# Values estimated by a neural network (not calculations)

According to ML-DFT (r2SCAN), the (110) facet of praseodymium aluminum oxide (Pr3AlO6) (Cmc21) (remark: 4f levels left out) has a VBM depth below vacuum of 4.93 eV. According to ML-r2SCAN+rVV10, the (01-12) facet of thorium copper oxide (ThCuO2) (R-3m) has a VBM depth below vacuum of 3.67 eV. According to ML-r2SCAN+U+rVV10, the (110) facet of manganese molybdenum oxide (MnMo2O6) (P42/mnm) has a VBM depth below vacuum of 5.80 eV. At the ML-r2SCAN+rVV10 level, the (001) surface of ZrZnSe3 (Pnma) shows a VBM depth below vacuum of 5.84 eV. At the ML-DFT (r2SCAN) level, a Na3Ga3Te2O12 garnet(110) slab shows a VBM depth below vacuum of 5.70 eV. According to ML-r2SCAN+U, the (10-1) facet of lanthanum copper barium oxide (La2CuBaO5) (P2/c) has a VBM depth below vacuum of 3.74 eV. At the ML-r2SCAN+U level, a Cs1 O8 P2 Pu1(01-11) slab (P-3) shows a VBM depth below vacuum of 7.33 eV. According to ML-r2SCAN+U+rVV10, the (001) facet of copper titanium oxide (CuTiO3) (C2/m) has a VBM depth below vacuum of 6.73 eV. According to ML-DFT (r2SCAN), a Gd3 N1 O1 Se2(10-1) slab (C2/m) has a VBM depth below vacuum of 4.99 eV. At the ML-r2SCAN+rVV10 level, the (111) surface of MnV2O6 (Pbam) shows a VBM depth below vacuum of 6.27 eV. At the ML-r2SCAN+U+rVV10 level, the (010) facet of sodium molybdenum rhenium oxide (NaMoReO7) (Cmc21) shows a VBM depth below vacuum of 7.71 eV. At the ML-DFT (r2SCAN) level, the (100) surface of BaSr2O3 (Cmc21) shows a VBM depth below vacuum of 3.21 eV. According to ML-r2SCAN+rVV10, a Hg1 Mg2 S1 Te2(110) slab (Cmc21) has a VBM depth below vacuum of 6.03 eV. At the ML-DFT (r2SCAN) level, the (0001) surface of Pr2TeS2 (P-3m1) (remark: 4f levels left out) shows a VBM depth below vacuum of 6.04 eV. At the ML-DFT (r2SCAN) level, the (01-12) facet of gold scandium sulfide (AuScS2) (R-3m) shows a VBM depth below vacuum of 6.04 eV. According to ML-r2SCAN+rVV10, the (0001) surface of Be2PoTe (R3m) has a VBM depth below vacuum of 5.12 eV. At the ML-DFT (r2SCAN) level, a Mg2 O5 Se1(100) slab (C2/m) shows a VBM depth below vacuum of 7.41 eV. At the ML-DFT (r2SCAN) level, an ordered RbBr0.5Cl2.5(10-1) slab (P21/m) shows a VBM depth below vacuum of 6.60 eV. According to ML-r2SCAN+rVV10, an As1 La1 Se3(001) slab (P212121) has a VBM depth below vacuum of 5.55 eV. At the ML-r2SCAN+rVV10 level, the (0001) facet of cesium hafnium rhenium nitride (CsHfReN4) (R-3m) shows a VBM depth below vacuum of 3.68 eV. At the ML-DFT (r2SCAN) level, the (100) surface of SnO2 (I-42d) shows a VBM depth below vacuum of 8.11 eV. According to ML-DFT (r2SCAN), the (111) facet of lithium manganese nitride (Li2MnN2) (P43212) has a VBM depth below vacuum of 3.12 eV. At the ML-DFT (r2SCAN) level, an Ag1 In3 P2 Te2(110) slab (P-4m2) shows a VBM depth below vacuum of 5.30 eV. At the ML-r2SCAN+rVV10 level, the (001) facet of lithium molybdenum oxide (Li2MoO4) (P-1) shows a VBM depth below vacuum of 7.82 eV.